Compound; Space group; Functional; Result
rhombohedral Fe7VW12O48; R3; ML-DFT-r2SCAN; ferromagnetic stabilization energy relative to the lowest competing magnetic order -4 meV per magnetic atom
rhombohedral Cs3K3SrF8; R-3m; ML-DFT-r2SCAN; phonon contribution to the Helmholtz free energy (T = 50 K) 27 meV atom⁻¹